Estimates, from a fitted model

compound | ML-estimated bandgap [eV]
Dy3.9Ho0.1TiSe4O4: 0.27
barium silver oxide BaAg2O2 (Immm): 2.79
sodium rubidium gold fluoride NaRb2AuF6: 3.01
Bi1.25Al0.75Te3: 0.38
Al2Cu0.5Zn0.5O4: 3.23
NbAsO5 (niobium oxide arsenate): 3.82
CuP5HO14: 3.76
LaHMgSi: 0.55